a-Si-Al-O-N (cation ratio Si:Al = 94:6, N/(N+O) = 0.24) was studied in ML-r²SCAN (remark: a learned potential made the glass), where its predicted Eg including tail states equals 3.97 eV.

a-Ga–Ge–As–Te–Se (14 at.% Ga, 12 at.% Ge, 5 at.% As, 28 at.% Te and 41 at.% Se) was studied in ML-HSE06 (remark: a learned potential made the glass), where its predicted band gap Eg excluding band-tail states equals 1.70 eV.

Within ML-HSE06, a-Ge–Se–S (20 at.% Ge, 36 at.% Se and 44 at.% S) (remark: a learned potential made the glass) is found to have a predicted band gap Eg excluding band-tail states of 2.77 eV.

Within ML-r²SCAN, TiO₂-doped SiO₂ glass (9 mol% TiO₂) (remark: a learned potential made the glass) is found to have a predicted Eg including tail states of 4.14 eV.

amorphous La61Al23Ge8Mg8 oxide was studied in ML-HSE06 (remark: a learned potential made the glass), where its predicted Eg including tail states equals 5.01 eV.

Within ML-r²SCAN, amorphous Sb90Mg10 oxide (remark: a learned potential made the glass) is found to have a predicted Eg including tail states of 2.38 eV.

Within ML-HSE06, a-Ta-Si-O-N (cation ratio Ta:Si = 58:42, N/(N+O) = 0.4) (remark: a learned potential made the glass) is found to have a predicted Eg including tail states of 3.15 eV.

a-InSiAlLaOx (In:Si:Al:La = 30:29:25:16) was studied in ML-HSE06 (remark: a learned potential made the glass), where its predicted Eg including tail states equals 4.74 eV.

amorphous La68Sb25Ti7 oxynitride with 40% N was studied in ML-HSE06 (remark: a learned potential made the glass), where its predicted Eg including tail states equals 3.12 eV.

a-Ga–Ni–Sb–Se (53 at.% Ga, 11 at.% Ni, 15 at.% Sb and 21 at.% Se) was studied in ML-HSE06 (remark: a learned potential made the glass), where its predicted band gap Eg excluding band-tail states equals 1.88 eV.

Within ML-HSE06, amorphous Si41Ta34Y25 oxynitride with 33% N (remark: a learned potential made the glass) is found to have a predicted Eg including tail states of 3.69 eV.

Within ML-r²SCAN, a-SiAlMgOx (Si:Al:Mg = 46:44:10) (remark: a learned potential made the glass) is found to have a predicted Eg including tail states of 4.42 eV.

Within ML-r²SCAN, a-Si-Al-Y-Ti-O-N (cation ratio Si:Al:Y:Ti = 41:35:20:4, N/(N+O) = 0.36) (remark: a learned potential made the glass) is found to have a predicted Eg including tail states of 2.77 eV.

amorphous Si83Sc9Al8 oxynitride with 15% N was studied in ML-HSE06 (remark: a learned potential made the glass), where its predicted Eg including tail states equals 4.76 eV.

a-Ge–Si–Sb–S (10 at.% Ge, 11 at.% Si, 12 at.% Sb and 67 at.% S) was studied in ML-HSE06 (remark: a learned potential made the glass), where its predicted band gap Eg excluding band-tail states equals 3.01 eV.

a-Si-Mg-Ta-O-N (cation ratio Si:Mg:Ta = 45:28:27, N/(N+O) = 0.24) was studied in ML-r²SCAN (remark: a learned potential made the glass), where its predicted Eg including tail states equals 2.90 eV.

Within ML-r²SCAN, a-MgSiTiAlOx (Mg:Si:Ti:Al = 49:40:6:5) (remark: a learned potential made the glass) is found to have a predicted Eg including tail states of 3.49 eV.

Within ML-r²SCAN, a-MgScTaOx (Mg:Sc:Ta = 46:30:24) (remark: a learned potential made the glass) is found to have a predicted Eg including tail states of 3.93 eV.

Within ML-r²SCAN, amorphous Y38Si34Al28 oxide (remark: a learned potential made the glass) is found to have a predicted Eg including tail states of 4.54 eV.

a-Si–Sb–S (19 at.% Si, 25 at.% Sb and 56 at.% S) was studied in ML-HSE06 (remark: a learned potential made the glass), where its predicted band gap Eg excluding band-tail states equals 2.50 eV.

a-SiLaTiOx (Si:La:Ti = 45:38:17) was studied in ML-HSE06 (remark: a learned potential made the glass), where its predicted Eg including tail states equals 4.88 eV.

amorphous Si66Sc17Al17 oxynitride with 32% N was studied in ML-r²SCAN (remark: a learned potential made the glass), where its predicted Eg including tail states equals 3.18 eV.

Within ML-r2SCAN+D3, amorphous Ge28As17Se47Te8 (remark: a learned potential made the glass) is found to have a predicted band gap Eg excluding band-tail states of 1.43 eV.

Within ML-HSE06, a-Ge–Sb–Te–S (23 at.% Ge, 18 at.% Sb, 8 at.% Te and 51 at.% S) (remark: a learned potential made the glass) is found to have a predicted band gap Eg excluding band-tail states of 2.22 eV.

Within ML-r²SCAN, amorphous Sb56Sr23Al21 oxynitride with 37% N (remark: a learned potential made the glass) is found to have a predicted Eg including tail states of 2.22 eV.

amorphous Se74Ta14Al12 oxide was studied in ML-HSE06 (remark: a learned potential made the glass), where its predicted Eg including tail states equals 4.38 eV.

a-AlSiMgOx (Al:Si:Mg = 54:26:20) was studied in ML-r²SCAN (remark: a learned potential made the glass), where its predicted Eg including tail states equals 4.16 eV.

amorphous Sb48Se41Te11 was studied in ML-r2SCAN+D3 (remark: a learned potential made the glass), where its predicted band gap Eg excluding band-tail states equals 1.20 eV.

a-SiLaTaOx (Si:La:Ta = 49:29:22) was studied in ML-HSE06 (remark: a learned potential made the glass), where its predicted Eg including tail states equals 5.39 eV.

Within ML-r2SCAN+D3, amorphous Si7Ge5Te88 (remark: a learned potential made the glass) is found to have a predicted band gap Eg excluding band-tail states of 0.94 eV.

Within ML-HSE06, a-Si-Al-Ta-O-N (cation ratio Si:Al:Ta = 54:34:12, N/(N+O) = 0.05) (remark: a learned potential made the glass) is found to have a predicted Eg including tail states of 4.62 eV.

Within ML-HSE06, amorphous Al46Ta28Si26 oxynitride with 20% N (remark: a learned potential made the glass) is found to have a predicted Eg including tail states of 3.87 eV.